HfZrS6 in bilayer form | ML-r²SCAN+rVV10 (remark: this method failed a lab check) | W_sep 0.325 J/m2
bilayer ZrTiTe4 | ML-r²SCAN+rVV10 (remark: this method failed a lab check) | W_sep 0.343 J/m2
bilayer CaPSe3 | ML-r²SCAN+rVV10 (remark: this method failed a lab check) | W_sep 0.215 J/m2
RhSeCl in bilayer form | ML-r²SCAN+rVV10 (remark: this method failed a lab check) | W_sep 0.276 J/m2